crystal & symmetry & theory & heat of formation [eV per atom] \\
\hline
Ba2ZnGa3 & P63mc & ML-r²SCAN & -0.45 \\
Ga16Bi2B18Sb14N3 & P21 & ML-HSE06+D3 & -0.11 \\
Cu24Al7Sn & Imm2 & ML-r²SCAN & -0.14 \\
Sr3Ir2Ga2 & Pbcm & ML-r²SCAN & -0.53 \\
Hf3WN6 & Ibca & ML-HSE & -1.29 \\
PtV6Rh & Pm & ML-r²SCAN & -0.38 \\
TlInAs2Se6 & P-1 & ML-r2SCAN+rVV10 & -0.31 \\
AgSb3O8 & P1 & ML-r2SCAN+D4 & -1.30 \\